Estimated by a model fitted to DFT

We ran surrogate r2SCAN+rVV10 on face-centered cubic Pb(111) grown on cubic HfB12(111) and found that its work of separation is 1.85 J/m2.
When β-Ta2N(10-10) grown on rhombohedral InF3(10-14) is calculated with surrogate r2SCAN+rVV10 (remark: this method failed a lab check: work of separation), the work of separation is 3.05 J/m2.
When P4/nmm AgLaOS(102) on Fm-3m NaCl(100) is calculated with surrogate r2SCAN+rVV10, the work of separation is 0.69 J/m2.
When Cmcm SrSn(001) on P63/mmc Nb2AlC(0001) is calculated with surrogate r2SCAN+rVV10, the work of separation is 2.16 J/m2.
When tetragonal SnO2(100) grown on orthorhombic Na2PtO2(010) is calculated with surrogate r2SCAN+rVV10, the work of separation is 1.14 J/m2.
When cubic HoTl(111) grown on tetragonal Zr2Ni(110) is calculated with surrogate r2SCAN+rVV10, the work of separation is 3.14 J/m2.
When cubic LaPt2(110) grown on double perovskite Ca3WO6(010) is calculated with surrogate r2SCAN+rVV10 (remark: this method failed a lab check: work of separation), the work of separation is 2.21 J/m2.
When face-centered cubic Ac(100) grown on layered perovskite Ca3Ti2O7(100) is calculated with surrogate r2SCAN+rVV10 (remark: this method failed a lab check: work of separation), the work of separation is 1.49 J/m2.